SrP₅ is known to have a room-temperature ML-estimated Debye temperature of 240 K.
OK so SmIr2Ge2 has an ML-estimated Debye temperature of 280 K.